| Crystal | Method | Remark | φ_Bn [eV] |
|---|---|---|---|
| AgScTe2(10-14) [P-3m1] with a hexagonal MoC(11-20) overlayer | ML-r2SCAN+rVV10 with HSE06 band edges | this method failed a lab check | 0.49 |
| hexagonal Al5C3N(0001) with a cubic FeCo(110) overlayer | ML-r2SCAN+rVV10 with HSE06 band edges | this method failed a lab check | 0.75 |
| orthorhombic GeSe(100) with a monoclinic TaSb2(10-1) overlayer | ML-r2SCAN+rVV10 with HSE06 band edges | this method failed a lab check | 1.04 |
| cubic Gd2Ti2O7(100) with a cubic Au(100) overlayer | ML-r2SCAN+rVV10 with HSE06 band edges | this method failed a lab check; 4f levels left out | 1.75 |
| tetragonal AgAuF4(101) with an orthorhombic Ru2Si(001) overlayer | ML-r2SCAN+rVV10 with HSE06 band edges | this method failed a lab check | 0.97 |
| rhombohedral BaSiF6(11-20) with an orthorhombic TiSi(001) overlayer | ML-r2SCAN+rVV10 with HSE06 band edges | this method failed a lab check | 3.22 |
| Fd-3m LaRu2(100) on Immm Sr2PdO3(101) | ML-r2SCAN+rVV10 with HSE06 band edges | this method failed a lab check | 0.28 |
| Pnnm PtGe2(010) on P4/nmm AgLaOS(001) | ML-r2SCAN+rVV10 with HSE06 band edges | this method failed a lab check | 1.37 |
| rhombohedral Bi2Te2Se(0001) with a cubic LaCd(111) overlayer | ML-r2SCAN+rVV10 with HSE06 band edges | this method failed a lab check | -0.62 |
| orthorhombic ZnO2H2(010) with a hexagonal PtSn(10-10) overlayer | ML-r2SCAN+rVV10 with HSE06 band edges | this method failed a lab check | 1.34 |
| tetragonal TeO2(101) with an orthorhombic Cu2SnTe3(010) overlayer | ML-r2SCAN+rVV10 with HSE06 band edges | this method failed a lab check | 1.42 |
| Immm V3B4(112) on R3m InGaZnO4(11-20) | ML-r2SCAN+rVV10 with HSE06 band edges | this method failed a lab check | -0.04 |